Output of a DFT surrogate for materials that may not exist (not calculations):

1. Pt<sub>3</sub>Sn/Si(110) interface, with segregated Ge: ML-r2SCAN with HSE06 band edges (remark: this method failed a lab check) n-type Schottky barrier 0.65 eV
2. PtPb4 on AlN(000-1): ML-r2SCAN with HSE06 band edges (remark: this method failed a lab check) n-type Schottky barrier 3.60 eV